# Output of a DFT surrogate for materials that may not exist

Calculations on Nb10Fe3Sn2 (space group I41md) with ML-r2SCAN meta-GGA yield an electrical resistivity at 300 K of 146 μΩ cm.